crystal, space group, system, functional, result
RbDySe2, "R-3m, #166", -, ML-HSE06, volume per atom 31 Å^3/atom
YRh4Ge6, "I-42m, #121", -, ML-r²SCAN, spectral width of the hyperbolic regime 0.00 eV
Ni4OsTa3Te4, P2/m, -, ML-r²SCAN, interband ε_2 averaged over 800–2500 nm 18
VTiTaPt, Pmmm, -, ML-r²SCAN, electronic density of states at the Fermi level N(E_F) 0.60 per eV per atom
K3Ge(OH)S3·H2O, "P-1, #2", -, ML-HSE06, birefringence 0.13
CaScPuO6, "P-31c, #163", -, ML-r²SCAN+U, vibrational free energy at 200 K 53 meV atom⁻¹
BaNd2MgO5, "I4/mcm, #140", at T = 300 K, ML-r²SCAN, cutoff frequency for 90% of the phonon heat transport 274 cm⁻¹
Y2Pd6SiSb, "R3m, #160", -, ML-r²SCAN, interband ε_2 at 0.5 eV 57
NH4HF2, "Pmna, #53", -, ML-r²SCAN+rVV10, elastic anisotropy (universal index) 0.9
SrCa4Zn5, "P4/mmm, #123", -, ML-r²SCAN, 700–1350 nm absorption cross section per volume of a sphere in water in the small-particle limit 6.9 μm²/μm³
Ba2GaAlSe5, "Cmc2_1, #36", -, ML-r²SCAN+rVV10, vibrational zero-point energy 26 meV atom⁻¹
C22H24Cd2N10O12Fe2, "P-1, #2", -, ML-r²SCAN+rVV10 shifted to the HSE06 gap, n(0) 1.8